Approximate values: calculated results with some random noise added.

The lowest energy found relative to the nearest-neighbour configuration for defects 5.45 Å apart in charge state +1 that approximate r²SCAN assigns to the Sb_Si–C_Si pair in diamond cubic Si is about 0.0 eV.
For Al on Si's site next to a vacancy of C in 4H-SiC (P63mc), approximate r²SCAN gives the lowest energy found relative to the nearest-neighbour configuration for defects 3.61 Å apart in charge state -1 as 0.5 eV.
With approximate r²SCAN, the lowest energy found relative to the nearest-neighbour configuration for defects 3.69 Å apart in charge state 0 for the F_O–Al_Zr pair in ZrHfO₄ (Pc, monoclinic, compositionally ordered alloy) is 0.45 eV.
The lowest energy found relative to the nearest-neighbour configuration for defects 4.9 Å apart in charge state +2 for the Sn_In–Si_Ga pair in ZnGaInO₄ (P2/m, monoclinic, compositionally ordered alloy), according to approximate r²SCAN, is about 0.0 eV.
With approximate r²SCAN, the lowest energy found relative to the nearest-neighbour configuration for defects 4.37 Å apart in charge state +2 for S on N's site next to Ti on Al's site in wurtzite AlN (P63mc) is -0.11 eV.
Based on approximate r²SCAN, the lowest energy found relative to the nearest-neighbour configuration for defects 4.5 Å apart in charge state +2 for the F_N–As_N pair in wurtzite GaN is estimated at -0.07 eV.
Estimated lowest energy found relative to the nearest-neighbour configuration for defects 3.88 Å apart in charge state -2 for the Y_Zr–N_O pair in monoclinic ZrO₂ (P2₁/c, monoclinic) (approximate r²SCAN): about -0.25 eV.
The approximate r²SCAN result for the lowest energy found relative to the nearest-neighbour configuration for defects 4.83 Å apart in charge state 0 of F on O's site next to In on Sn's site in rutile SnO2 (P42/mnm) is 0.4 eV.
For F on O's site next to Zr on Sc's site in cubic Sc2O3 (Ia-3), we find the approximate r²SCAN lowest energy found relative to the nearest-neighbour configuration for defects 4.65 Å apart in charge state +2 to be -0.26 eV.
The approximate r²SCAN prediction for the lowest energy found relative to the nearest-neighbour configuration for defects 4.22 Å apart in charge state 0 of the N_O–Hf_Y pair in C-type Y₂O₃ is 0.5 eV.
The approximate r²SCAN result for the lowest energy found relative to the nearest-neighbour configuration for defects 5.68 Å apart in charge state 0 of the Si_Ge–Si_Ge pair in α-Ge is about -0.4 eV.
For reference, the approximate r²SCAN lowest energy found relative to the nearest-neighbour configuration for defects 4.34 Å apart in charge state 0 for the Si_Al–N_O pair in rhombohedral perovskite AlLaO₃ is 0.24 eV.
Our approximate r²SCAN estimate of the lowest energy found relative to the nearest-neighbour configuration for defects 3.56 Å apart in charge state -2 for the Sn_C–Mg_C pair in diamond (C) is 0.94 eV.
The approximate r²SCAN result for the lowest energy found relative to the nearest-neighbour configuration for defects 4.21 Å apart in charge state -3 of the C_O–Al_Zr pair in ZrHfO₄ (Pc, monoclinic, compositionally ordered alloy) is -0.4 eV.
